triclinic C4H12N6O3 in P-1, neutral O-site vacancy, under oxygen-rich conditions by ML-r2SCAN → formation energy 2.4 eV